Al2SiB4S11 in P-1 was studied in ML-r2SCAN+rVV10, where its bulk modulus B equals 41 GPa.
Be2SnGeP4 in I-42m was studied in ML-DFT-r2SCAN, where its bulk modulus B equals 84 GPa.
Li17MgBr3Cl16 in P1 was studied in ML-DFT-r2SCAN, where its bulk modulus B equals 26 GPa.
Ni4Al3Ga in I4/mmm was studied in ML-DFT-PBEsol, where its bulk modulus B equals 176 GPa.
Within ML-DFT-r2SCAN, Li5SnP3 in P-1 is found to have a bulk modulus B of 41 GPa.
Ni5Sn8Pd18Rh3 in C2/m was studied in ML-DFT-r2SCAN, where its bulk modulus B equals 173 GPa.
Within ML-DFT-r2SCAN, Ba4Ga4Ag3Sn8Au in C2 is found to have a bulk modulus B of 50 GPa.
Within ML-r2SCAN+rVV10, Ti16Mn21VGa2 in Imm2 is found to have a bulk modulus B of 94 GPa.
SrCaMg2P2F2 in P4/nmm was studied in ML-DFT-r2SCAN, where its bulk modulus B equals 60 GPa.
Within ML-r2SCAN+rVV10, CaAlF5 in C2/c is found to have a bulk modulus B of 87 GPa.
Within ML-r2SCAN+rVV10, C7H20ClO2PSi2 in P-1 is found to have a bulk modulus B of 9 GPa.
ReRhB4 in Pbam was studied in ML-DFT-r2SCAN, where its bulk modulus B equals 312 GPa.
C2O2Cl4 in P21/c was studied in ML-r2SCAN+rVV10, where its bulk modulus B equals 10 GPa.
Within ML-DFT-r2SCAN, Bi2V(TeO3)4 in P21/c is found to have a bulk modulus B of 38 GPa.
Sc2Rh4InAl in P4/mmm was studied in ML-DFT-r2SCAN, where its bulk modulus B equals 174 GPa.
Na2BaTiO4 in I-42m was studied in ML-DFT-r2SCAN, where its bulk modulus B equals 67 GPa.